| Crystal | Symmetry | Method | Electron polaron binding energy [meV] |
|---|---|---|---|
| CsKSrZnSb2 | P21/c | ML-r2SCAN+rVV10 and r2SCAN | 17 |
| orthorhombic CHRbN2 | P212121, orthorhombic | ML-r2SCAN+rVV10 and r2SCAN | 133 |
| orthorhombic Ca2ScRhO5 | Ima2, orthorhombic | ML-r2SCAN meta-GGA | 155 |
| hexagonal Sr4Nb2O9 | P63/m, hexagonal | ML-r2SCAN meta-GGA | 279 |
| triclinic Rb7Sn3PbCl21 | P1, triclinic | ML-r2SCAN+rVV10 and r2SCAN | 105 |
| perovskite SrBiO3 | - | ML-r2SCAN meta-GGA | 62 |
| monoclinic La4P2Se3 | C2/c, monoclinic | ML-r2SCAN+rVV10 and r2SCAN | 37 |
| hexagonal MoN2 | P-6m2, hexagonal | ML-r2SCAN meta-GGA | 6 |
| orthorhombic C9H10Br2O | Ibam, orthorhombic | ML-r2SCAN meta-GGA | 110 |
| Tm3Pt3Sb4 | I-43d | ML-r2SCAN meta-GGA | 8 |
| monoclinic HgSb4N2H4Cl2 | C2/m, monoclinic | ML-r2SCAN+rVV10 and r2SCAN | 35 |
| monoclinic BaHfGe2O7 | C2, monoclinic | ML-r2SCAN meta-GGA | 132 |